Machine-learning estimates, not calculations

Crystal, Functional, Remark, Result
Fm-3m DyH2(110) on P63/mmc Dy(0001), surrogate r2SCAN+rVV10, -, work of interfacial separation 1.65 J/m^2
In(101) on Zr-ended SrZrO3(101) (orthorhombic perovskite structure), surrogate r2SCAN+rVV10, this method failed a lab check: a work of adhesion's change between two substrates, work of separation (WoS) 0.72 J/m^2
HfIr3(111) [Pm-3m]/Mo5Si3(110) [I4/mcm] interface, surrogate r2SCAN+rVV10, -, work of interfacial separation 5.09 J/m^2
NbGe2(0001) [P6_222]/Ba2In2O5(100) [Ima2] interface, surrogate r2SCAN+rVV10, this method failed a lab check: work of separation, work of interfacial separation 2.23 J/m^2
Pnma Cr3C2(101) on P63/mmc WS2(0001), surrogate r2SCAN+rVV10, this method failed a lab check: work of separation, work of interfacial separation 0.96 J/m^2
NiBr2(0001) [R-3m]/Nd2O2Se(01-11) [P-3m1] interface, surrogate r2SCAN+rVV10, -, work of interfacial separation 0.37 J/m^2
Yb(100) [Fm-3m]/GaN(10-10) [P6_3mc] interface, surrogate r2SCAN+rVV10, this method failed a lab check: work of separation, work of interfacial separation 1.92 J/m^2
Nb3Si(100) [P4_2/n]/ZrN(100) [Fm-3m] interface, surrogate r2SCAN+rVV10, -, work of interfacial separation 2.69 J/m^2